orthorhombic Y₂Li intermetallic (space group Pnma), Y hopping between interstitial positions, path: the easiest
functional: ML-r²SCAN on a learned potential's paths
migration energy barrier: 0.31 eV

monoclinic MgP₂O₆ (space group C2/m), Mg vacancy diffusion, ion charge: 2, path: the easiest
functional: ML-r²SCAN on a learned potential's paths
migration energy barrier: 1.53 eV